Machine-learning estimates for real and hypothetical materials (not simulated directly):

compound & space group & method & result \\
\hline
Rh2HfO & P-6m2 & ML-r2SCAN & interband ε2 (0.5 eV) 45 \\
junction between InxGa1−xAs (x = 0.4375) and AlxGa1−xAs (x = 0.25) (substrate: InP(110)) & - & ML-HSE06 + SOC & estimated second layer's gap 0.8 eV \\
hexagonal CaRh3Cu2 & No. 191 & ML-r2SCAN & resistivity times mean free path along worst axis 19 ×10⁻¹⁶ Ω m² \\
monoclinic Rb2Cd(N3)4 & No. 12 & ML-r2SCAN & highest phonon frequency 2271 cm-1 \\